# Values estimated by a neural network for known or invented materials (not calculations)

orthorhombic Cl3Li6N in Ibca, vacancy on the chlorine sublattice (VCl), at the chemical potential limit most favorable to the defect; ML-r2SCAN with HSE06 band edges (remark: further charges may be stable); formation energy with Fermi level in mid gap 0.27 eV
K in W at 800 K; ML-r²SCAN; free energy of segregation to grain boundaries -2.69 eV
a-ZrO2 with a Fe3Ta metal gate; ML-r²SCAN (remark: a learned potential made the glass; this method failed a lab check); effective work function 4.09 eV
tetragonal CeCu2O2Se2Y in P4mm; ML-r²SCAN; formation energy -2.18 eV/atom
triclinic Li6O7Sn2(110) surface in P-1; ML-r2SCAN+U; surface energy 0.80 J/m2
Cd4ZnSe5 in I-4, Zn vacancy, in the growth that favours it most; ML-r2SCAN+rVV10 with HSE06 band edges (remark: further charges may be stable); formation energy with Fermi level in mid gap 1.65 eV
Sc5Sn3/BeTe(001) contact; ML-r²SCAN; interface energy -0.14 J/m²
amorphous Si35.78Ge0.73O44.44N19.05; ML-r2SCAN+rVV10 (remark: a learned potential made the glass); density 2.55 g/cm³
R-3m Sr3V2O8(01-12) on P63/mmc Al5C3N(0001); ML-r2SCAN+rVV10 with HSE06 band edges; valence offset (film less substrate) -3.46 eV
orthorhombic Au12MgRh10Y in Aea2; ML-r2SCAN, quasi-harmonic to first order; mean linear thermal expansion at 300 K by r2SCAN 11.5 10⁻⁶/K
MgAl2Se4 in bilayer form; ML-r2SCAN+rVV10 (remark: this method failed a lab check); work of separation 0.234 J/m²
SrAsO2I in Cmcm; ML-r2SCAN+rVV10, averaged at 300 K; mean hole mass 1.59 mₑ